Output of a DFT surrogate for known or invented materials (not simulated directly):

## F-43m ZnSe(110) on Fd-3m ZnGa2O4(110), fit 2
ML-r²SCAN+rVV10 results
remark: this method failed a lab check
work of separation: 0.97 J/m²

## film of tungsten disilicide (001) on cubic zirconia(111)
ML-r²SCAN+rVV10 results
remark: this method failed a lab check
work of separation: 1.58 J/m²

## film of nickel nitride (0001) on barium zirconate (110), fit 3
ML-r²SCAN+rVV10 results
remark: this method failed a lab check
work of separation: 1.65 J/m²

## P212121 KAs(001) on Fm-3m CaS(100)
ML-r²SCAN+rVV10 results
remark: this method failed a lab check
work of separation: 0.29 J/m²

## film of tetragonal yttrium disilicide (001) on barium hexafluorogermanate (10-10)
ML-r²SCAN+rVV10 results
remark: this method failed a lab check
work of separation: 0.28 J/m²

## film of cobalt chromite (111) on AgIn$_{5}$Se$_{8}$(001)
ML-r²SCAN+rVV10 results
remark: this method failed a lab check
work of separation: 0.72 J/m²

## film of Ti$_{8}$C$_{5}$(01-15) on dysprosium dihydride (110)
ML-r²SCAN+rVV10 results
remark: this method failed a lab check
work of separation: 2.18 J/m²

## film of copper(100) on cobalt distannide (101), fit 4
ML-r²SCAN+rVV10 results
remark: this method failed a lab check
work of separation: 2.25 J/m²

## film of PrCd(110) on zinc thiogallate (100)
ML-r²SCAN+rVV10 results
remark: this method failed a lab check
work of separation: 1.65 J/m²

## film of cubic zinc sulfide (110) on silver indium sulfide (101)
ML-r²SCAN+rVV10 results
remark: this method failed a lab check
work of separation: 0.50 J/m²

## Pm-3n V3Si(100) on P21/m MoTe2(001)
ML-r²SCAN+rVV10 results
remark: this method failed a lab check
work of separation: 1.66 J/m²

## film of cubic zinc sulfide (111)A on tungsten diselenide (0001)
ML-r²SCAN+rVV10 results
remark: this method failed a lab check
work of separation: 0.38 J/m²

## R-3c Al2O3(0001) on P-6m2 MoP(10-11), fit 4
ML-r²SCAN+rVV10 results
remark: this method failed a lab check
work of separation: 1.50 J/m²

## film of lithium(110) on praseodymium niobate (010), fit 3
ML-r²SCAN+rVV10 results
remark: this method failed a lab check
work of separation: 0.91 J/m²

## film of hafnium nitride (100) on Ti$_{4}$O$_{5}$(001)
ML-r²SCAN+rVV10 results
remark: this method failed a lab check
work of separation: 2.51 J/m²

## F-43m InP(100) on P-3m1 BaMg2As2(0001)
ML-r²SCAN+rVV10 results
remark: this method failed a lab check
work of separation: 1.12 J/m²